Values estimated by a neural network for real and hypothetical materials (not first-principles results):

With ML-r²SCAN, we obtain for Sr2NCl in No. 166 a magnetic moment per atom of 0.00 μB/atom.
Calculations on Ga9AuSc2 in No. 123 with ML-r²SCAN yield an interband imaginary permittivity ε″ at 5 eV of 6.3.
Calculations on YBaNaF6 in No. 149 with ML-HSE yield a predicted minimum direct band gap of 8.9 eV.
Calculations on AgScMg2Te4 in No. 10 with ML-r2SCAN+rVV10 yield a first-order pressure coefficient of the electronic gap of -36 meV/GPa.
With ML-r2SCAN+U, we obtain for the (210) surface of Ra2Cu2O5 in Pna21 a predicted band gap energy at the crystal face of 0.8 eV.
With ML-r2SCAN+rVV10, we obtain for CeAg3S4 in No. 215 a color coordinate L* of 50.
With ML-r2SCAN+U, we obtain for IrFe2O5 in No. 15 a F_vib including zero-point energy at 100 K of 67 meV atom⁻¹.
Calculations on ZrPdCa2O6 in No. 14 (at 300 K) with ML-r²SCAN yield a median mean free path (MFP) of heat-conducting phonons of 39 nm.
With ML-r2SCAN+U shifted to the HSE06 gap, we obtain for CsCrF6 in R-3 an optical absorption edge at 1 μm⁻¹ (direct transitions only) of 3.0 eV.
Calculations on Cu(IO3)2 in P21/m (at 300 K) with ML-r²SCAN yield an isochoric heat capacity per unit volume of 2.3 MJ/(m³ K).
With ML-r²SCAN, we obtain for PtPdSrP in No. 12 an interband imaginary permittivity ε″ at 0.5 eV of 34.
Calculations on LaCu2AlSn in P4/nmm with ML-r²SCAN yield an interband imaginary permittivity ε″ at 1.25 eV of 16.